Machine-learning estimates, not calculations

ML-estimated r2SCAN+rVV10 predicts that the KZnF3(110) (Pm-3m)/LaCuOSe(102) (P4/nmm) interface has an interface separation energy of 1 J/m^2.
ML-estimated r2SCAN+rVV10 gives the Sc3InN(110) (Pm-3m)/CdTe(100) (F-43m) interface (remark: this method failed a lab check: work of separation) an interface separation energy of 1.6 J/m^2.
ML-estimated r2SCAN+rVV10 gives P63mc ZnS(0001)B on P-3m1 MgBr2(0001) an interface separation energy of 0.2 J/m^2.
ML-estimated r2SCAN+rVV10 predicts that the NbC(100) (Fm-3m)/TaNi2(110) (I4/mmm) interface has an interface separation energy of 3.4 J/m^2.
ML-estimated r2SCAN+rVV10 gives the Rh(100) (Fm-3m)/K2Se(111) (Fm-3m) interface (remark: this method failed a lab check: work of separation) an interface separation energy of 1 J/m^2.
ML-estimated r2SCAN+rVV10 gives the TmIn3(110) (Pm-3m)/BaBiO3(111) (C2/m) interface (remark: this method failed a lab check: work of separation) an interface separation energy of 3 J/m^2.
ML-estimated r2SCAN+rVV10 predicts that the WC(11-20) (P-6m2)/RbBr(110) (Fm-3m) interface (remark: this method failed a lab check: work of separation) has an interface separation energy of 0.7 J/m^2.
ML-estimated r2SCAN+rVV10 gives P-3m1 HfS2(0001) on R-3m Bi2Se3(0001) an interface separation energy of 0.2 J/m^2.